Properties predicted by machine learning for materials that may not exist

(SiO2)0.829(TiO2)0.104(La2O3)0.036(MgO)0.031 glass by an ML model of a learned potential → ρ_mass 2.52 g/cc
(Al2O3)0.371(SiO2)0.485(Y2O3)0.144 glass by an ML model of a learned potential → ρ_mass 3.15 g/cc
amorphous As27Si14Ge7Te22Se30 by an ML model of a learned potential → ρ_mass 4.20 g/cc
Sr0.52Te0.39La0.09O0.79N0.43 glass by an ML model of a learned potential → ρ_mass 4.57 g/cc
(SiO2)0.601(La2O3)0.238(Y2O3)0.161 glass by an ML model of a learned potential → ρ_mass 4.56 g/cc
(Al2O3)0.626(SiO2)0.26(MgO)0.114 glass by an ML model of a learned potential → ρ_mass 2.81 g/cc
Al0.55Si0.45O1.19N0.36 glass by an ML model of a learned potential → ρ_mass 2.75 g/cc
amorphous As48La31Y17Ti4 oxynitride with 31% N by an ML model of a learned potential → ρ_mass 5.14 g/cc
(Al2O3)0.429(SiO2)0.357(SrO)0.214 glass by an ML model of a learned potential → ρ_mass 2.97 g/cc
amorphous As27Sb15S58 by an ML model of a learned potential → ρ_mass 3.41 g/cc
amorphous Si15Ge7S78 by an ML model of a learned potential → ρ_mass 1.85 g/cc
amorphous Si91Sr9 oxynitride with 20% N by an ML model of a learned potential → ρ_mass 2.64 g/cc
Si0.61Sc0.39O1.5N0.2 glass by an ML model of a learned potential → ρ_mass 2.88 g/cc
amorphous Si83Mg17 oxynitride with 20% N by an ML model of a learned potential → ρ_mass 2.51 g/cc
Ge4Si18Te18Se60 glass (at.%) by an ML model of a learned potential → ρ_mass 3.82 g/cc
(Al2O3)0.399(SrO)0.49(TiO2)0.112 glass by an ML model of a learned potential → ρ_mass 3.53 g/cc
amorphous Al74La19Si7 oxide by an ML model of a learned potential → ρ_mass 3.71 g/cc
(SiO2)0.742(Sc2O3)0.258 glass by an ML model of a learned potential → ρ_mass 2.78 g/cc
Si16As17S67 glass (at.%) by an ML model of a learned potential → ρ_mass 2.16 g/cc
Ge12As16Sb21Te33Se18 glass (at.%) by an ML model of a learned potential → ρ_mass 5.31 g/cc
Y0.59Si0.25Al0.08Ta0.08O1.33N0.25 glass by an ML model of a learned potential → ρ_mass 4.81 g/cc
Bi41Ga5Te54 glass (at.%) by an ML model of a learned potential → ρ_mass 5.80 g/cc
Si0.9Y0.05Al0.05O1.02N0.62 glass by an ML model of a learned potential → ρ_mass 2.77 g/cc
(TiO2)0.66(MgO)0.25(SiO2)0.09 glass by an ML model of a learned potential → ρ_mass 3.93 g/cc
amorphous Se47Ti36La17 oxynitride with 34% N by an ML model of a learned potential → ρ_mass 4.71 g/cc
(Al2O3)0.78(Ta2O5)0.17(P2O5)0.05 glass by an ML model of a learned potential → ρ_mass 4.03 g/cc
Ge11As25Se64 glass (at.%) by an ML model of a learned potential → ρ_mass 4.10 g/cc
Te0.5Al0.46Sc0.04O1.41N0.23 glass by an ML model of a learned potential → ρ_mass 4.12 g/cc
amorphous Si93Ba7 oxynitride with 35% N by an ML model of a learned potential → ρ_mass 2.81 g/cc
Y0.43Si0.36La0.21O1.26N0.28 glass by an ML model of a learned potential → ρ_mass 4.72 g/cc
(SiO2)0.726(La2O3)0.274 glass by an ML model of a learned potential → ρ_mass 4.21 g/cc
Ge15As4Te69Se12 glass (at.%) by an ML model of a learned potential → ρ_mass 5.25 g/cc